Machine-learning estimates, not calculations

[ML-predicted r²SCAN+rVV10] Pnma SnSe(100) on P-1 In4Sn3O12(001): work of separation = 0.9 J m-2
[ML-predicted r²SCAN+rVV10] Sb(0001) on a V-ended V3Si(111) substrate (remark: this method has passed no lab check, and failed one on pairs that react): work of separation = 2.6 J m-2
[ML-predicted r²SCAN+rVV10] trigonal TiTe2(0001) covered by tetragonal Hf2Ge(101): work of separation = 1.2 J m-2
[ML-predicted r²SCAN+rVV10] P63/mmc MnBi(10-10) on P-4m2 InGaSb2(001) [zincblende (100)] (remark: this method failed a lab check: work of separation): work of separation = 0.8 J m-2
[ML-predicted r²SCAN+rVV10] Sb(0001) on an YVO4(100) substrate (remark: this method failed a lab check: a work of adhesion's change between two substrates): work of separation = 0.4 J m-2
[ML-predicted r²SCAN+rVV10] L12 TmIn3(100) covered by hexagonal NbN(10-10): work of separation = 2 J m-2
[ML-predicted r²SCAN+rVV10] cubic ScSb(100) covered by hexagonal PdTe(10-11): work of separation = 1.1 J m-2
[ML-predicted r²SCAN+rVV10] cubic KMgF3(100) covered by cubic Ir(100) (remark: this method failed a lab check: work of separation): work of separation = 0.7 J m-2
[ML-predicted r²SCAN+rVV10] P42/n Nb3Si(100) on P6/mmm FeSn(20-21): work of separation = 2.9 J m-2
[ML-predicted r²SCAN+rVV10] V(110) on a TaN-ended Ta2N(11−21) substrate (remark: this method has passed no lab check, and failed one on pairs that react): work of separation = 4.6 J m-2
[ML-predicted r²SCAN+rVV10] monoclinic BaBiO3(111) covered by hexagonal HfB2(10-11) (remark: this method failed a lab check: work of separation): work of separation = 3.3 J m-2
[ML-predicted r²SCAN+rVV10] cubic ZrRh3(100) covered by hexagonal YGa2(10-11): work of separation = 4 J m-2
[ML-predicted r²SCAN+rVV10] cubic LaZn(110) covered by face-centered cubic Pd(110): work of separation = 4.2 J m-2
[ML-predicted r²SCAN+rVV10] orthorhombic Cs2S3(110) covered by hexagonal Tc(10-11) (remark: this method failed a lab check: work of separation): work of separation = 1.2 J m-2
[ML-predicted r²SCAN+rVV10] CsCl-type HoRh(111) covered by pyrite-type PdAs2(111): work of separation = 3.4 J m-2
[ML-predicted r²SCAN+rVV10] hexagonal Ti(10-10) covered by cubic Laves phase YRh2(111): work of separation = 4.6 J m-2
[ML-predicted r²SCAN+rVV10] orthorhombic Ru5Si3(110) covered by orthorhombic LaRh(001): work of separation = 3.4 J m-2
[ML-predicted r²SCAN+rVV10] P42/mbc SeO2(100) on Pmc21 AlGaN2(100) [wurtzite (11-20)]: work of separation = 0.9 J m-2
[ML-predicted r²SCAN+rVV10] Pm-3m Ba3SnO(110) on Pm-3m TiTc(100): work of separation = 1.7 J m-2
[ML-predicted r²SCAN+rVV10] trigonal ZrSe2(0001) covered by tetragonal Y2BiO2(001) (remark: this method failed a lab check: work of separation): work of separation = 2.1 J m-2
[ML-predicted r²SCAN+rVV10] bcc Cs(100) covered by cubic LaRu2(100): work of separation = 0.9 J m-2
[ML-predicted r²SCAN+rVV10] orthorhombic CdP2(100) covered by orthorhombic Rh2O3(100): work of separation = 1.8 J m-2
[ML-predicted r²SCAN+rVV10] tetragonal BaTe3(100) covered by body-centered cubic Nb(110) (remark: this method failed a lab check: work of separation): work of separation = 2.8 J m-2
[ML-predicted r²SCAN+rVV10] hexagonal Mo2GaC(0001) covered by TiAl3-type NbGa3(112): work of separation = 4.4 J m-2
[ML-predicted r²SCAN+rVV10] rhombohedral Al2O3(0001) covered by L12 Ni3Si(100) (remark: this method failed a lab check: work of separation): work of separation = 1.8 J m-2
[ML-predicted r²SCAN+rVV10] Fm-3m LuS(100) on Cmcm ZrSi2(010): work of separation = 3.4 J m-2
[ML-predicted r²SCAN+rVV10] P-3m1 La2O2S(0001) on P63/mmc WSe2(0001): work of separation = 0.3 J m-2
[ML-predicted r²SCAN+rVV10] hexagonal Pt2Ge(11-21) covered by tetragonal Mo2N(101): work of separation = 4.6 J m-2
[ML-predicted r²SCAN+rVV10] cubic CsPbF3(110) covered by rhombohedral NaHoS2(0001): work of separation = 0.4 J m-2
[ML-predicted r²SCAN+rVV10] monoclinic Co2Al9(001) covered by cubic NbO(100): work of separation = 3.7 J m-2
[ML-predicted r²SCAN+rVV10] Fm-3m Ir(100) on P21212 Pd7Se4(100): work of separation = 3.5 J m-2
[ML-predicted r²SCAN+rVV10] L-Mg2NF(001) covered by hexagonal C(0001) (remark: this method failed a lab check: work of separation): work of separation = 0.4 J m-2